Estimated by a model fitted to DFT

[ML-estimated r2SCAN+rVV10] R-3c Ti2O3(0001) on I4/mmm In(101): W_sep = 1.51 J m⁻²
[ML-estimated r2SCAN+rVV10] R-3m KHoS2(10-11) on Fm-3m NaCl(100): W_sep = 0.28 J m⁻²